Surrogate-model predictions

surrogate HSE06 predicts that a complex of a substitutional carbon impurity at the oxygen site and a missing oxygen atom (C_O–v_O) in cubic yttria [Ia3̄, #206] has an E_bind (positive if bound) for C_O[+] + v_O[+] -> (C_O-v_O)[2+] of 0.84 eV.